Estimated by a model fitted to DFT

Within surrogate r2SCAN+rVV10, the Cu3Au(111)/W2B(101) (CuAl2 structure) interface (remark: this method has passed no lab check, and failed one on pairs that react) is found to have a work of separation W_sep of 3.76 J/m^2.
Ba2SnO4(001) [I4/mmm] grown on ZnTe(100) [F-43m] was studied in surrogate r2SCAN+rVV10, where its work of separation W_sep equals 0.92 J/m^2.
Within surrogate r2SCAN+rVV10, ZnS(110) [F-43m] grown on AlNbO4(110) [C2/m] is found to have a work of separation W_sep of 0.63 J/m^2.
Within surrogate r2SCAN+rVV10, TaB2(10-12) [P6/mmm] grown on YbPd(110) [Pm-3m] is found to have a work of separation W_sep of 2.78 J/m^2.
Bi3Se4(0001) [R-3m] grown on NiSb(0001) [P6_3/mmc] was studied in surrogate r2SCAN+rVV10, where its work of separation W_sep equals 1.86 J/m^2.
ScN(100) [Fm-3m] grown on Zr3GeO8(001) [I-42m] was studied in surrogate r2SCAN+rVV10, where its work of separation W_sep equals 1.46 J/m^2.
TiSi2(010) [Cmcm] grown on NiGe(011) [Pnma] was studied in surrogate r2SCAN+rVV10, where its work of separation W_sep equals 2.85 J/m^2.
the Ni(001)/MoB2(01−12) (rhombohedral MoB2 structure) interface was studied in surrogate r2SCAN+rVV10 (remark: this method has passed no lab check, and failed one on pairs that react), where its work of separation W_sep equals 4.28 J/m^2.
HoTl(111) [Pm-3m] grown on Ca2V2O7(100) [P-1] was studied in surrogate r2SCAN+rVV10 (remark: this method failed a lab check: work of separation), where its work of separation W_sep equals 1.94 J/m^2.
Within surrogate r2SCAN+rVV10, TiW(100) [Fd-3m] [bcc (100)] grown on TbAs(100) [Fm-3m] is found to have a work of separation W_sep of 2.46 J/m^2.
HoHg(111) [Pm-3m] grown on Nb2AlC(0001) [P6_3/mmc] was studied in surrogate r2SCAN+rVV10, where its work of separation W_sep equals 3.28 J/m^2.
Within surrogate r2SCAN+rVV10, Ag2O3(010) [Fdd2] grown on CaO(100) [Fm-3m] is found to have a work of separation W_sep of 1.86 J/m^2.
HfIr3(100) [Pm-3m] grown on LiCl(100) [Fm-3m] was studied in surrogate r2SCAN+rVV10 (remark: this method failed a lab check: work of separation), where its work of separation W_sep equals 0.7 J/m^2.
Within surrogate r2SCAN+rVV10, Nb3Au(111) [Pm-3n] grown on WS2(0001) [P6_3/mmc] (remark: this method failed a lab check: work of separation) is found to have a work of separation W_sep of 1.26 J/m^2.
Within surrogate r2SCAN+rVV10, BaSnO3(100) [Pm-3m] grown on Cu3TaTe4(100) [P-43m] is found to have a work of separation W_sep of 0.87 J/m^2.
Within surrogate r2SCAN+rVV10, Pt(111) [Fm-3m] grown on NaBr(110) [Fm-3m] (remark: this method failed a lab check: work of separation) is found to have a work of separation W_sep of 0.72 J/m^2.